Rough figures, taken from calculations and perturbed at random

formula & space group & system & functional & remark & result \\
\hline
InGaZnO$_{4}$ & P2/m, No. 10 & substitutional tin on the indium site paired with zinc on the gallium site (Sn$_\text{In}$–Zn$_\text{Ga}$), modeled as an ordered alloy & approximate HSE06 & - & (+/0) level's depth below the conduction band minimum 2.5 eV \\
4H-SiC & P63mc & F on C's site next to P on Si's site & approximate HSE06 & - & (2+/+) level's depth below the conduction band minimum 1.29 eV \\
GaAs & - & substitutional selenium on the arsenic site paired with substitutional tin on the gallium site (Se$_\text{As}$–Sn$_\text{Ga}$) & approximate HSE06 & - & (2+/0) level's depth below the conduction band minimum 0.6 eV \\
ZnO & - & substitutional nitrogen on the oxygen site paired with a lithium interstitial (N$_\text{O}$–Li$_\text{i}$) & approximate HSE06 & N_O–Li_i(+4) may not be converged & (4+/+) level's depth below the conduction band minimum 2.17 eV \\
MgO & - & substitutional sodium on the magnesium site paired with substitutional titanium on the magnesium site (Na$_\text{Mg}$–Ti$_\text{Mg}$) & approximate HSE06 & - & (+/0) level's depth below the conduction band minimum 3.11 eV \\
α-quartz SiO$_{2}$ & - & substitutional gallium on the silicon site paired with substitutional nitrogen on the oxygen site (Ga$_\text{Si}$–N$_\text{O}$) & approximate HSE06 & the host may rearrange around Ga_Si–N_O(+3); Ga_Si–N_O(+3) may not be converged & (3+/+) level's depth below the conduction band minimum 7.1 eV \\
monoclinic Ga$_{2}$O$_{3}$ & - & substitutional indium on the gallium site paired with a gallium vacancy (In$_\text{Ga}$–V$_\text{Ga}$) & approximate HSE06 & In_Ga–v_Ga(+1) can rearrange into a lower defect; In_Ga–v_Ga can rearrange into a lower defect; the host may rearrange around In_Ga–v_Ga(+1) & (+/0) level's depth below the conduction band minimum 3.91 eV \\
monoclinic HfO$_{2}$ & P2$_{1}$/c, No. 14 & substitutional niobium on the hafnium site paired with substitutional silicon on the hafnium site (Nb$_\text{Hf}$–Si$_\text{Hf}$) & approximate HSE06 & - & (-/2-) level's depth below the conduction band minimum 0.15 eV \\
Si & - & substitutional bismuth paired with a native silicon interstitial (Bi$_\text{Si}$–Si$_\text{i}$) & approximate HSE06 & - & (+/0) level's depth below the conduction band minimum 0.44 eV \\
GaN & - & substitutional aluminum on the gallium site paired with a native gallium interstitial (Al$_\text{Ga}$–Ga$_\text{i}$) & approximate HSE06 & Al_Ga–Ga_i(+3) has rearranged away from the named sites; the host may rearrange around Al_Ga–Ga_i(+1) & (3+/+) level's depth below the conduction band minimum 1.62 eV \\
bixbyite In$_{2}$O$_{3}$ & - & substitutional zinc on the indium site paired with an indium vacancy (Zn$_\text{In}$–V$_\text{In}$) & approximate HSE06 & the host may rearrange around Zn_In–v_In(+2); the host may rearrange around Zn_In–v_In(+1) & (2+/+) level's depth below the conduction band minimum 2.11 eV \\
hexagonal La$_{2}$O$_{3}$ & P$\bar{3}$m1, No. 164 & substitutional germanium on the lanthanum site paired with substitutional germanium on the lanthanum site (Ge$_\text{La}$–Ge$_\text{La}$) & approximate HSE06 & the host may rearrange around Ge_La–Ge_La(+3) & (3+/2+) level's depth below the conduction band minimum 4.52 eV \\
ordered Hf$_{0.5}$Zr$_{0.5}$O$_{2}$ & Pc, No. 7 & substitutional magnesium on the hafnium site paired with substitutional silicon on the hafnium site (Mg$_\text{Hf}$–Si$_\text{Hf}$), modeled as an ordered alloy & approximate HSE06 & the host may rearrange around Mg_Hf–Si_Hf(+1); a lower state of Mg_Hf–Si_Hf(+1) may be missing; the host may rearrange around Mg_Hf–Si_Hf(0) & (+/0) level's depth below the conduction band minimum 5.12 eV \\
cubic CaF$_{2}$ & - & substitutional oxygen on the fluorine site paired with a hydrogen interstitial (O$_\text{F}$–H$_\text{i}$) & approximate HSE06 & - & (2+/+) level's depth below the conduction band minimum 8.27 eV \\
CuAu-type In$_{0.5}$Ga$_{0.5}$As & - & substitutional tellurium on the arsenic site paired with a gallium vacancy (Te$_\text{As}$–V$_\text{Ga}$), modeled as an ordered alloy & approximate HSE06 & - & (-/2-) level's depth below the conduction band minimum 0.86 eV \\
zinc-blende AlAs & F-43m & Si on Al's site next to Te on As's site & approximate HSE06 & - & (2+/0) level's depth below the conduction band minimum 0.95 eV \\